Estimates for ideal, clean interfaces

Within ML-r²SCAN+rVV10, a film of Pnma IrGe(001) on P4$_{2}$/mnm MgF$_{2}$(100) (remark: this method failed a lab check: work of separation) is found to have a work per unit area to separate the interface into two free surfaces of 0.39 J/m2.

Within ML-r²SCAN+rVV10, a film of P4$_{2}$/mnm MoO$_{2}$(101) on C2/m NbTe$_{2}$(20$\bar{1}$) is found to have a work per unit area to separate the interface into two free surfaces of 0.72 J/m2.